{"compound": "AuGaTeO6", "space_group": "C2/c", "method": "ML-r²SCAN", "cv at 298 K [J g⁻¹ K⁻¹]": 0.335}